Estimates, from a fitted model

# ML-estimated energy gap [eV]; ML-estimated Debye temperature [K]; ML-estimated average volume per atom [Å³]; ML-estimated thermal conductivity [W/(m K)]; ML-estimated modulus of rigidity [GPa]
CsO2Cl 3.53 156 22.3 1.15 7.3
B(AgSe)3 1.78 131 21.2 0.378 8.7
Sc0.6Al1.4O3 6.52 838 9.69 11.0 118
KHg4As3O12 2.95 237 14.82 1.67 23.1
K2CoI4 2.78 116 41.0 0.78 5.3
HfS1.35Te0.65 0.91 201 25.2 3.23 23.3
Fe2O5F11 2.58 223 13.06 1.59 7.9
Sr3FeAs2S9 1.61 254 24.2 1.14 16.8
Na3TbZn3S3O15 5.61 407 12.39 1.42 30.2
Ho2Ca0.1Hg0.9O4 3.58 288 14.54 1.86 47.7
CdInGeN3 1.75 412 13.87 14.3 67
MnCdFe2O6 [P-1] 1.37 462 10.60 3.84 64
Ga0.92In0.08As 1.29 330 23.0 13.5 43.6
CeNb0.6Ta0.4O4 [C2/c] 3.01 403 13.47 2.29 61
BaTiO2.85S0.15 [P63/mmc] 2.74 442 13.61 2.39 76
K6Sr3Ce2Cr6O28 2.11 318 16.16 1.70 20.2